Neural-network predictions for known or invented materials (not first-principles results).

We ran ML-r²SCAN on tetragonal Nb3VIr5Au4 (I4/mmm, no. 139) and found that its longitudinal speed of sound is 4.39 km/s.
When monoclinic SnZnAlF7 (P21/c, no. 14) is calculated with ML-r²SCAN, the longitudinal speed of sound is 4.63 km/s.
We ran ML-r²SCAN on orthorhombic Ba2CdZrS5 (Cmc21, no. 36) and found that its longitudinal speed of sound is 4.18 km/s.
We ran ML-r²SCAN on cubic HfPt5 (F-43m, no. 216) and found that its longitudinal speed of sound is 4.44 km/s.